| Compound | Symmetry | Theory | Absorption of a small sphere in water (400 to 700 nm) [μm²/μm³] |
|---|---|---|---|
| PdMoB3 | Cmcm | ML-r2SCAN meta-GGA | 12.6 |